Rough figures, taken from calculations and perturbed at random

| formula | space group | case | theory | remark | result |
|---|---|---|---|---|---|
| diamond cubic Si | Fd-3m | 1NN complex of substitutional N on the Si site with the Sn-on-Si substitution | approximate HSE06 | - | equilibrium binding energy at the conduction band's bottom 0.5 eV |
| La2O3 | P-3m1 | vacancy-assisted F on O sites (with V_O) in charge state +1, hexagonal | approximate r2SCAN | At the highest saddle the closed shell isn't the lowest electronic state; In r2SCAN a state with 2 unpaired electrons is lower at the lowest form or the saddle, and no path was calculated in it | migration enthalpy (within the (0 0 1) plane) 1.71 eV |
| sapphire (Al2O3) | - | complex of Ti at a site normally held by Al and F substituting for O at nearest-neighbour separation | approximate HSE06 | - | 0/-2 level, VBM-referenced 7.82 eV |
| α-quartz SiO2 | - | B occupying one Si site with N occupying one O site as its nearest neighbour | approximate HSE06 | - | binding energy of the 0 complex 1.46 eV |
| fluorite CaF2 | - | nearest-neighbour pair of La on the Ca sublattice and an extra H atom between lattice sites | approximate HSE06 | - | fixed-charge binding energy for La_Ca(+1) + H_i(-1) → La_Ca–H_i(0) 0.96 eV |
| monoclinic ZrO2 | P21/c | substitutional Nb on the Zr site in the first coordination shell of a vacancy left by a missing O atom | approximate HSE06 | - | neutral binding energy 0.39 eV |
| wurtzite AlN | - | Zn on Al's site next to Zn on Al's site | approximate HSE06 | - | binding energy evaluated at mid-gap -0.94 eV |
| GaN | P63mc | Ca substituting Ga and migrating via a Ga vacancy [-4], wurtzite | approximate r2SCAN | The guest and the vacancy have formal charges of one sign, so they may repel, and be kept together only by the definition | diffusion barrier (within the (0 0 1) plane) 2.17 eV |